# Surrogate-model predictions for possibly hypothetical materials

BaSnP2 [No. 122], temperature: 300 by ML-r2SCAN+rVV10 → average lattice thermal conductivity κL at 300 K without isotope scattering (Boltzmann transport equation, r2SCAN) 1.08 W/(m K)
HfNi on amorphous alumina by ML-r2SCAN (remark: a learned potential made the glass) → unrelaxed work of separation 3.08 J/m²
Sr2SnS4 [No. 40] by ML-r2SCAN → effective mass of electrons 0.57 m_e
a-Se39Te57Zn4 by ML-r2SCAN with HSE06's shift (remark: a learned potential made the glass; this method failed a lab check) → estimated optical band gap Eg from the Tauc plot 0.65 eV
In4SbP3 [No. 63] by ML-HSE06 → estimated Eg 0.60 eV
a-Si0.71Ta0.29OxNy (N/(N+O) = 0.11) by ML-r2SCAN (remark: a learned potential made the glass) → estimated gap with tail states 2.96 eV
monolayer α-In2Se3 (tetrahedral In down) on Pb(110) by ML-r2SCAN+rVV10 with HSE06 band edges (remark: this method failed a lab check) → Schottky barrier Φn 0.15 eV
S3Ga [Pm-3n] by ML-r2SCAN (remark: without LO-TO splitting) → top zone-centre optical mode 455 1/cm
KBH4 [No. 137], Si incorporated on the B sublattice by ML-r2SCAN with HSE06 band edges (remark: further charges may be stable) → ε(0/−1) − Ev 5.52 eV
SrCa3In2S2(11-24) slab [No. 189] by ML-r2SCAN → surface energy γ 0.62 J/m²
Mn9Fe3Co6Ni2 [No. 166] by ML-PBEsol + spin-orbit coupling → electrical resistivity at 300 K 24.8 μΩ·cm
ScPd2Ba [No. 225] by ML-r2SCAN+rVV10 → formation enthalpy -0.58 eV atom⁻¹
MnGaGe [No. 129], Ga_Ge + Ge_Ga antisite pair, charge: 0 by ML-r2SCAN → site-exchange energy for two neighboring atoms 0.21 eV
monolayer WSi2N4 in contact with Ta2Se by ML-r2SCAN+rVV10 with HSE06 band edges (remark: this method failed a lab check) → Schottky barrier Φn 0.84 eV
KSbTeO [P21/c], (100) surface by ML-r2SCAN+rVV10 → IP 4.59 eV
Ag13Ga2 [No. 2] by ML-r2SCAN → formation enthalpy 0.02 eV atom⁻¹
Mg2Au/gallium phosphide (110) interface by ML-r2SCAN with HSE06 band edges (remark: this method failed a lab check) → Schottky barrier Φn 1.30 eV
V6MnRu [No. 38] by ML-r2SCAN → formation enthalpy -0.17 eV atom⁻¹
Cu(111) on LaGaO3(010) (orthorhombic perovskite structure) by ML-r2SCAN+rVV10 with HSE06 band edges → Schottky barrier Φn 2.94 eV
amorphous Fe72Te28 oxide by ML-r2SCAN with HSE06's shift (remark: a learned potential made the glass; this method failed a lab check) → estimated optical band gap Eg from the Tauc plot 3.66 eV
Si3GeH4C8 [No. 164], Al incorporated on the Ge sublattice by ML-HSE06 (remark: further charges may be stable) → ε(+1/0) − Ev 0.01 eV
dinickel germanide (101)/RuAl2(001) by ML-r2SCAN+rVV10 (remark: this method failed a lab check) → work of separation 3.48 J/m²
KSbO3/Sr0.5Pb0.5TiO3 on LaAl0.75Sc0.25O3(001) by an ML model of a dielectric-dependent hybrid + spin-orbit coupling (remark: this method failed a lab check) → valence band discontinuity ΔEv (positive if higher in KSbO3) -1.75 eV
a-Mg0.55Al0.2Sn0.19In0.06O1.32 by ML-r2SCAN+rVV10 (remark: a learned potential made the glass) → ρ 4.27 g cm⁻³
Sn3O4 [No. 14], Ce incorporated on the Sn sublattice by an ML model of the study of a defect (r2SCAN+rVV10, against HSE06's band edges) (remark: further charges may be stable) → formation energy of the defect with the Fermi level at mid-gap, under growth conditions that favour it 1.22 eV
PbTe [Fm-3m], N on Te's site by ML-r2SCAN+rVV10 with HSE06 band edges (remark: further charges may be stable) → ε(0/−1) − Ev 0.00 eV
Al3NbN4 [No. 15] by ML-DD-r2SCANH with spin-orbit coupling → estimated Eg 1.26 eV
CaCrO4 [No. 141], vacancy-mediated O self-diffusion, ion charge: -2, path: the easiest by ML-r2SCAN on a learned potential's paths → diffusion barrier 0.73 eV
CdP2 [No. 15], vacancy-mediated Cd self-diffusion, ion charge: 2, path: the easiest by ML-HSE06 on a learned potential's paths → diffusion barrier 0.85 eV
ReY [No. 129] by ML-r2SCAN → modulus of rigidity 50 GPa
Y3CuS5 [No. 63] by ML-r2SCAN, quasi-harmonic to first order → average linear CTE at 300 K (r2SCAN) 11.7 ppm/K
Mg3SSe2 [No. 164] by ML-r2SCAN → modulus of rigidity 48.7 GPa